Approximate values: calculated results with some random noise added.

Next is the N<sub>O</sub>-N<sub>O</sub> complex in zircon-type ZrSiO<sub>4</sub>, where approximate r²SCAN puts the transition level above valence band (0/-2) at about 2.58 eV.
Checked the approximate HSE06 migration barrier (in all three dimensions) for vacancy-mediated nitrogen diffusion on the oxygen sublattice in rocksalt MgO (Fm-3m, No. 225, +1 charge state) and got 2.3 eV.
We consider vacancy-mediated silicon diffusion on the germanium sublattice in rutile GeO<sub>2</sub> (P4<sub>2</sub>/mnm, No. 136, -4 charge state), for which the approximate HSE06 top of the highest hop in which the guest moves is about 1.41 eV.
Question: For a bilayer with Cu<sub>2</sub>WS<sub>4</sub> on top of MoTe<sub>2</sub> (remark: this method failed a lab check: barrier for holes), what is the hole barrier from the lower sheet into the upper in approximate r²SCAN+rVV10 with HSE06 band edges? Answer: 0.9 eV.
We consider the H<sub>i</sub>-V<sub>In</sub> complex in bixbyite In<sub>2</sub>O<sub>3</sub> (Ia-3, No. 206), for which the approximate r²SCAN metastable transition level above valence band (0/-1) is about 1.0 eV.
With the approximate PBE0 functional, the transition level above valence band (+1/0) for C on O's site next to Ge on Ga's site in β-Ga2O3 (C2/m) works out to 3.2 eV.
For the Sn<sub>Si</sub>-P<sub>Si</sub> complex in α-quartz SiO<sub>2</sub> (P3<sub>2</sub>21, No. 154) (remark: the host may rearrange around P_Si–Sn_Si(-1)), we find the approximate HSE06 binding energy (positive if they attract) (Fermi level at the conduction band's bottom) to be 0.6 eV.
[approximate PBE0] The transition level above valence band (+3/+1) for C on O's site next to Fe on Ga's site in beta-Ga2O3 (C2/m) is 3.37 eV.
Result for a BN(110) (F-43m)/Ag<sub>2</sub>SiO<sub>3</sub>(011) (P2<sub>1</sub>2<sub>1</sub>2<sub>1</sub>) stack, approximate r²SCAN+rVV10 with HSE06 band edges level, conduction offset (film less substrate): about 3.9 eV.
For the H<sub>i</sub>-La<sub>Hf</sub> complex in HfO<sub>2</sub> (Pca2<sub>1</sub>, No. 29), the transition level above valence band (0/-2) expected from approximate r²SCAN is 3.63 eV.
System: Sn in place of Si at the interface of GaP on Si(001) (1.69×10¹⁴ per cm²); functional: approximate HSE06; segregation energy (from the interior of Si): about -0.13 eV.
At the approximate HSE06+SOC level, the electron barrier from the first layer into the second for In<sub>0.5</sub>Ga<sub>0.5</sub>As<sub>0.6875</sub>Sb<sub>0.3125</sub>/In<sub>0.8125</sub>Al<sub>0.1875</sub>As, coherently strained to (001)-oriented InP is about -0.10 eV.
